Machine-learning estimates, not calculations

crystal	symmetry	system	method	remark	result
bulk 2H-WS2	-	F on S's site next to interstitial C	ML-HSE06	shallow levels aren't counted	transition level below conduction band (+1/0) 0.54 eV
rock-salt MgO	-	complex of a F_i interstitial and a Ni atom at an interstitial site	ML-predicted HSE06	shallow levels aren't counted	transition level above valence band (+2/+1) 0.9 eV
α-Al2O3	-	C on O's site next to interstitial K	ML-HSE06	shallow levels aren't counted	energy of the 0/-1 transition above the valence band top 4.68 eV
α-GaN	-	Te substituting for N immediately neighbouring the Ga_N substitutional defect	ML-estimated HSE06	-	complex binding energy, Ga_N(-1) + Te_N(+1) → Ga_N–Te_N(0) 0.83 eV
crystalline InGaZnO4, with Ga and Zn ordered in rows	-	complex of the V_O defect and interstitial Fe at nearest-neighbour separation	ML-HSE06	-	binding energy (attraction positive) for v_O(+2) + Fe_i(+2) → v_O–Fe_i(+4) -0.84 eV
monoclinic ZrO2	-	In_Zr substitution paired with a P atom occupying an O site	estimated HSE06	shallow levels aren't counted	thermodynamic +4/+2 level above the valence band 2.39 eV
Hf0.5Zr0.5O2 in hafnia's polar orthorhombic form, with Hf and Zr in alternate (001) planes	-	Al on Hf's site next to Ca on Zr's site	ML-estimated HSE06	-	binding energy with pair and constituents neutral 1.19 eV
wurtzite AlN	P63mc	N_Al-Si_N pair	surrogate HSE06	shallow levels aren't counted	+3/+2 charge-state transition energy above the VBM 0.75 eV
zinc-blende AlAs	F-43m	first-neighbour pair formed by the Sb_Al substitutional defect and substitutional Li on the Al site	ML-HSE06	shallow levels aren't counted	ε(-1/-2) referenced to the valence band edge 1.93 eV
cubic BN	-	1NN complex of Cl substituting for N with an interstitial Li atom	ML-predicted HSE06	-	neutral complex dissociation energy 1.96 eV
monoclinic HfO2	-	nearest-neighbour pair of the Mo_Hf substitutional defect and one Hf atom in place of a host O atom	ML-predicted HSE06	-	fixed-charge binding energy (q = +8) -1.89 eV
NiSi2	Fm-3m	Ge migration by the vacancy mechanism, fluorite-type, on Ni's site, paired with a vacancy of Ni	ML-predicted r2SCAN	-	migration barrier 3.2 eV
zinc-blende SiGe	-	substitutional Sc on the Ge site directly beside the O_Ge substitutional defect, an ordered alloy	estimated HSE06	shallow levels aren't counted	transition level above valence band (0/-1) 0.61 eV
α-quartz SiO2	-	silicon vacancy paired with interstitial sodium	estimated HSE06	shallow levels aren't counted	+1/0 thermodynamic level (from VBM) 2.14 eV
zinc-blende SiC	-	N substituting for C paired with Al substituting for Si at nearest-neighbour distance	estimated HSE06	-	binding energy (positive if they attract) (Al_Si(-1) + N_C(+1) → Al_Si–N_C(0)) 0.95 eV
ZB GaAs	-	Sr on Ga's site next to a vacancy of As	ML-estimated HSE06	shallow levels aren't counted	ε(+2/0) above the valence band maximum 0.29 eV
rutile GeO2	-	As on Ge's site next to Be on Ge's site	ML-predicted HSE06	shallow levels aren't counted	+1/0 charge-state transition energy above the VBM 0.52 eV
bixbyite In2O3	Ia-3	N_O substitutional defect and Li at a site normally held by In on neighbouring sites	ML-HSE06	-	binding energy associated with Li_In(-2) + N_O(+3) → Li_In–N_O(+1) 3.75 eV
diamond cubic Si	-	Se_Si-Mn_i pair	surrogate HSE06	-	pair binding energy for a Fermi level at mid-gap 0.81 eV
diamond-cubic Ge	-	Pt_Ge substitution paired with an O_i interstitial	estimated HSE06	-	pair binding energy (Pt_Ge(0) + O_i(0) → Pt_Ge–O_i(0)) 0.54 eV
β-Ga2O3	-	nearest-neighbor pair of interstitial nitrogen and a copper atom occupying a gallium site	ML-HSE06	-	complex binding energy for total charge +3 0.59 eV
ZB InP	-	Si on P's site next to interstitial Ni	ML-predicted HSE06	-	binding energy of the 0 complex 0.63 eV
rhombohedral LaAlO3	-	Sn occupying one Al site immediately neighbouring N at a site normally held by O	ML-HSE06	-	fixed-charge binding energy for N_O(-1) + Sn_Al(+1) → N_O–Sn_Al(0) 0.52 eV
CaF2	Fm-3m	vacancy-mediated Sn diffusion, fluorite-type, on Ca's site, paired with a vacancy of Ca, charge -2	surrogate r2SCAN	-	migration barrier 1.99 eV